Machine-learning estimates, not calculations

We ran ML-r2SCAN+rVV10 on a tetragonal Sr4As2O(001)/tetragonal Ba3In2O6(001) junction and found that its work of separation is 0.9 J/m².
When a rhombohedral MoS2(0001)/cubic CsCl(110) junction is calculated with ML-r2SCAN+rVV10, the work of separation is 0.25 J/m².
When a hexagonal ZrB2(10-11)/tetragonal WSi2(110) junction is calculated with ML-r2SCAN+rVV10, the work of separation is 3.8 J/m².
We ran ML-r2SCAN+rVV10 on CuPd(110) on TaN(10−10) (tungsten carbide structure) (remark: this method has passed no lab check, and failed one on pairs that react) and found that its work of separation is 2.13 J/m².
When a tetragonal Hf2Ge(112)/hexagonal K3Bi(0001) junction is calculated with ML-r2SCAN+rVV10 (remark: this method failed a lab check: work of separation), the work of separation is 1.1 J/m².
We ran ML-r2SCAN+rVV10 on Pn-3m Cu2O(110) on Pnma SnS(100) and found that its work of separation is 1.16 J/m².
We ran ML-r2SCAN+rVV10 on I-42m V3S(101) on Cmcm NiB(110) and found that its work of separation is 4.18 J/m².
When a bcc Na(110)/tetragonal Ba2Nb5O9(001) junction is calculated with ML-r2SCAN+rVV10, the work of separation is 0.99 J/m².
When a trigonal SiTe2(0001)/orthorhombic Cd2GeAs4(100) junction is calculated with ML-r2SCAN+rVV10 (remark: this method failed a lab check: work of separation), the work of separation is 0.36 J/m².
We ran ML-r2SCAN+rVV10 on a tetragonal Sn(101)/cubic ScNiSb(110) junction (remark: this method failed a lab check: work of separation) and found that its work of separation is 1.54 J/m².
When an α-Pt2Si(112)/cubic PtAl(110) junction is calculated with ML-r2SCAN+rVV10, the work of separation is 3.16 J/m².
We ran ML-r2SCAN+rVV10 on a fcc Au(111)/orthorhombic GdAlO3(100) junction (remark: this method failed a lab check: work of separation) and found that its work of separation is 1.05 J/m².
We ran ML-r2SCAN+rVV10 on a bcc Na(100)/hexagonal Si3N4(11-20) junction (remark: this method failed a lab check: work of separation) and found that its work of separation is 2.26 J/m².
When a hexagonal AlB2(10-12)/tetragonal AlInAs2(001) [zincblende (100)] junction is calculated with ML-r2SCAN+rVV10 (remark: this method failed a lab check: work of separation), the work of separation is 1.62 J/m².
We ran ML-r2SCAN+rVV10 on a cubic LaPb3(110)/tetragonal LaOF(101) junction (remark: this method failed a lab check: work of separation) and found that its work of separation is 0.9 J/m².
When a tetragonal K2UO4(001)/orthorhombic In4Se3(010) junction is calculated with ML-r2SCAN+rVV10, the work of separation is 0.19 J/m².